ZnSi₃P₂ (I-4m2) by ML-r2SCAN+rVV10 => dE_g/dP -19 meV/GPa